Rough figures, taken from calculations and perturbed at random.

Checked the approximate hybrid DFT (HSE06) migration energy (E_m) parallel to [0 0 1] for vacancy-assisted diffusion of substitutional hafnium on titanium sites in rutile TiO2 (P42/mnm, #136, 4- charge state) and got 2.9 eV.
Note on a nearest-neighbor Mn_Ga–Zn_Ga pair in wurtzite GaN: (+1/0) donor level below the conduction band with approximate hybrid DFT (HSE06) is about 2.3 eV.
The table lists the approximate r2SCAN (Ansatz, unrelaxed) shift in the Schottky barrier for electrons for S for Si in plane 5 (site 4, with 4 Si as neighbours) at a contact of amorphous Ti0.50Si0.50 on Si, sample 1 as about -0.3 eV.
Question: For an In0.4375Al0.5625As0.5P0.5/InGaP (87.5% In) heterostructure, coherently strained to (001)-oriented In0.875Ga0.125P, what is the conduction band discontinuity ΔE_c (positive if higher in In0.875Ga0.125P) in approximate HSE06+SOC? Answer: about -0.41 eV.
System: a nearest-neighbor C_O–N_O pair in alpha-Al2O3 (R-3c, #167) (remark: the host may rearrange around C_O–N_O(+3)); functional: approximate hybrid DFT (HSE06); E_b (C_O^{+3} + N_O^{0} -> (C_O–N_O)^{+3}, positive means attraction): 3.6 eV.
Based on approximate DFT (r2SCAN), the activation energy for diffusion for vacancy-assisted diffusion of substitutional platinum on nickel sites in fcc Ni (Fm-3m, #225) is estimated at 3.17 eV.
For a system consisting of Sc vacancy in cubic Sc2O3 (Ia-3), the approximate PBE0 metastable (0/-1) acceptor level above the valence band is about 2.45 eV.
Turning to a nearest-neighbor Ge_Si–O_i pair in β-Si3N4 (remark: the host may rearrange around Ge_Si–O_i(-2); the host may rearrange around O_i(-2)), the approximate hybrid DFT (HSE06) E_b (E_F at midgap, positive means attraction) amounts to about 0.50 eV.
Checked the approximate hybrid DFT (HSE06) E_b (neutral defects, positive means attraction) for a nearest-neighbor N_O–Zr_La pair in hexagonal La2O3 (remark: a level of Zr_La(0) may be missing) and got about 3.2 eV.
The approximate DFT (r2SCAN) number for the dopant energy on the In sublattice deep inside In0.5Ga0.5P, relative to the primary interface site of beryllium incorporated on aluminum, gallium or indium sites at the interface between In0.5Al0.5P and the In0.5Ga0.5P(001) substrate (areal density 1.55 × 10¹⁴ cm⁻²) is 0.0 eV.
The table lists the approximate DFT (r2SCAN) E(d = 4.71 Å) − E(nearest pair) for q = 0 (lowest found) for Si on Ge's site next to Si on Ge's site in diamond-cubic Ge (Fd-3m) as 0.08 eV.
